Estimates from a network trained on simulations.

1. glassy Ga17Ge13Se51Sn19: ML-r²SCAN+rVV10 (remark: a learned potential made the glass) dens. 5.13 g/cc
2. ZrNb2C2(10-11) slab (R3m, #160): ML-DFT-r2SCAN surface energy γ 2.61 J/m2
3. Sr4Pb3O10 (I4/mmm, #139), interstitial strontium: ML-DFT-HSE06 (remark: further charges may be stable) (+1/0) level relative to the valence band maximum 1.76 eV
4. glassy In0.91Zr0.05Si0.04O1.545: ML-r²SCAN+rVV10 (remark: a learned potential made the glass) dens. 6.64 g/cc